# Estimates from a network trained on simulations for possibly hypothetical materials (not first-principles results)

ML-r²SCAN predicts that K3ZnH5 in I4/mcm (remark: without LO-TO splitting) has an ω<sub>max</sub>(Γ) of 1593 1/cm.
ML-r²SCAN gives Gd3La5O12 in P1 (remark: without LO-TO splitting) an ω<sub>max</sub>(Γ) of 536 1/cm.